Estimates for ideal, clean interfaces

F-43m AlP(110) on I-42d ZnGeP2(110)
functional: ML-predicted r2SCAN+rVV10
ideal work of separation (W_sep): 2.18 J m⁻²

Ti2InN(0001) with a CoSi2(110) overlayer
functional: ML-predicted r2SCAN+rVV10
ideal work of separation (W_sep): 4.83 J m⁻²

La2TiO5(001) with a CuAu3(110) overlayer
functional: ML-predicted r2SCAN+rVV10
remark: this method failed a lab check: work of separation
ideal work of separation (W_sep): 1.36 J m⁻²

Fm-3m ScSb(100) on F-43m YNiBi(100)
functional: ML-predicted r2SCAN+rVV10
remark: this method failed a lab check: work of separation
ideal work of separation (W_sep): 1.53 J m⁻²

Ta2B(001) with a tetragonal YSi2(001) overlayer
functional: ML-predicted r2SCAN+rVV10
ideal work of separation (W_sep): 4.75 J m⁻²

Rh(100) with a Ni2Si(001) overlayer
functional: ML-predicted r2SCAN+rVV10
ideal work of separation (W_sep): 4.72 J m⁻²

Im-3m Ta(110) on C2/m NbSb2(10-1)
functional: ML-predicted r2SCAN+rVV10
ideal work of separation (W_sep): 2.64 J m⁻²

BaSnF6(11-20) with a Pr2O2S(0001) overlayer
functional: ML-predicted r2SCAN+rVV10
ideal work of separation (W_sep): 0.77 J m⁻²

MnIr(112) with a Bi4Se3(0001) overlayer
functional: ML-predicted r2SCAN+rVV10
ideal work of separation (W_sep): 1.9 J m⁻²

HgCdTe2(100) [zincblende (110)] with a Cu3Au(111) overlayer
functional: ML-predicted r2SCAN+rVV10
remark: this method failed a lab check: work of separation
ideal work of separation (W_sep): 1.17 J m⁻²

InGaN2(100) [wurtzite (11-20)] with a Mg(10-10) overlayer
functional: ML-predicted r2SCAN+rVV10
remark: this method failed a lab check: work of separation
ideal work of separation (W_sep): 2.08 J m⁻²

TiAl(101) bonded to Co2Si-structured Ni2Si(100)
functional: ML-predicted r2SCAN+rVV10
remark: this method has passed no lab check, and failed one on pairs that react
separation work: 3.71 J m⁻²

Co3O4(100) with a RbGeI3(100) overlayer
functional: ML-predicted r2SCAN+rVV10
ideal work of separation (W_sep): 1.14 J m⁻²

I4/mcm Mo2B(001) on Pm-3m LaMg(110)
functional: ML-predicted r2SCAN+rVV10
ideal work of separation (W_sep): 2.98 J m⁻²

ZrSiSe(001) with a WB2(0001) overlayer
functional: ML-predicted r2SCAN+rVV10
ideal work of separation (W_sep): 2.21 J m⁻²

NbTe4(111) with a NbSe2(0001) overlayer
functional: ML-predicted r2SCAN+rVV10
ideal work of separation (W_sep): 0.32 J m⁻²

Co2MnSi(110) with a Mo3Si(110) overlayer
functional: ML-predicted r2SCAN+rVV10
ideal work of separation (W_sep): 4.42 J m⁻²

Na(110) bonded to C40-structured TaSi2(11−21)
functional: ML-predicted r2SCAN+rVV10
remark: this method has passed no lab check, and failed one on pairs that react
separation work: 1.29 J m⁻²

Gd2BiO2(101) with a ScS(100) overlayer
functional: ML-predicted r2SCAN+rVV10
ideal work of separation (W_sep): 1.11 J m⁻²

BaWO4(001) with a Zr5Al3C(10-10) overlayer
functional: ML-predicted r2SCAN+rVV10
remark: this method failed a lab check: work of separation
ideal work of separation (W_sep): 0.92 J m⁻²

YCu5(11-21) with a TaSi2(0001) overlayer
functional: ML-predicted r2SCAN+rVV10
ideal work of separation (W_sep): 3.58 J m⁻²

Cmcm YSi(010) on Fm-3m Ca(110)
functional: ML-predicted r2SCAN+rVV10
ideal work of separation (W_sep): 1.33 J m⁻²

Fm-3m NbC(100) on P42/mnm MgF2(110)
functional: ML-predicted r2SCAN+rVV10
remark: this method failed a lab check: work of separation
ideal work of separation (W_sep): 0.8 J m⁻²

LaN(100) with a RbF(100) overlayer
functional: ML-predicted r2SCAN+rVV10
ideal work of separation (W_sep): 0.26 J m⁻²